Machine-learning estimates, not calculations

We ran ML-estimated r2SCAN+rVV10 on the trigonal Si₃N₄ (10-10)/cubic Na₂S (110) interface and found that its interface separation energy is 1.68 J m⁻². When the tetragonal TaP (001)/tetragonal Y₂BiO₂ (001) interface is calculated with ML-estimated r2SCAN+rVV10, the interface separation energy is 2.74 J m⁻². We ran ML-estimated r2SCAN+rVV10 on the rhombohedral LaAlO₃ (10-14)/rhombohedral RbErO₂ (10-14) interface and found that its interface separation energy is 1.14 J m⁻². We ran ML-estimated r2SCAN+rVV10 on the tetragonal TiAl (101)/rhombohedral RbPrSe₂ (0001) interface (remark: this method failed a lab check: work of separation) and found that its interface separation energy is 0.4 J m⁻². We ran ML-estimated r2SCAN+rVV10 on the bcc Li (110)/A15 Nb₃Te (111) interface and found that its interface separation energy is 1.86 J m⁻². We ran ML-estimated r2SCAN+rVV10 on the Ruddlesden-Popper Ba₂ZrS₄ (001)/cubic GaN (100) interface and found that its interface separation energy is 1.05 J m⁻². When the cubic YPt₃ (100)/rocksaline MgMoN₂ (10-12) interface is calculated with ML-estimated r2SCAN+rVV10 (remark: this method failed a lab check: work of separation), the interface separation energy is 2.89 J m⁻². When the tetragonal Pd₄Se (100)/rocksaline MgMoN₂ (10-10) interface is calculated with ML-estimated r2SCAN+rVV10 (remark: this method failed a lab check: work of separation), the interface separation energy is 2.35 J m⁻². When Pm-3m PdCu3(100) on P4/nmm ZrSiS(001) is calculated with ML-estimated r2SCAN+rVV10, the interface separation energy is 1.6 J m⁻². We ran ML-estimated r2SCAN+rVV10 on the cubic Laves phase HfMo₂ (100)/tetragonal Zr₃Ge (100) interface and found that its interface separation energy is 4.18 J m⁻². When the monoclinic Ir₄Si₅ (001)/orthorhombic Na₂PtO₂ (011) interface is calculated with ML-estimated r2SCAN+rVV10 (remark: this method failed a lab check: work of separation), the interface separation energy is 1.34 J m⁻². We ran ML-estimated r2SCAN+rVV10 on the hexagonal LaCu₂ (0001)/trigonal Ti₃O (0001) interface and found that its interface separation energy is 3.61 J m⁻².